These calculated values have been blurred a little, so none is exact.

The entry for a bilayer with SnSb2Te4 on top of SnSe2 (remark: unreliable, as it has next to no gap) records the approximate r2SCAN+rVV10 with HSE06 band edges barrier height for electrons going from SnSe2 to SnSb2Te4 as about -0.04 eV.
The approximate HSE06 metastable transition level ε(+1/0) measured down from the CBM for a tellurium–silicon defect pair (Te(P)–Si(Ga)) in zinc-blende gallium phosphide (F-43m) is about 1.10 eV.
The short answer is that the approximate r2SCAN+rVV10 with HSE06 band edges barrier height for electrons going from BiI3 to ZrNBr for ZrNBr on BiI3 is about -0.2 eV.
For Ga for Si in plane 4 (site 1, with 2 Ge and 2 Si as neighbours) at a contact of amorphous Ti0.50(Si,Ge)0.50 on Si0.5Ge0.5, sample 17, approximate r2SCAN (VASP, relaxed, k points: 4) gives the dopant segregation energy referenced to the bulk as about -0.21 eV.
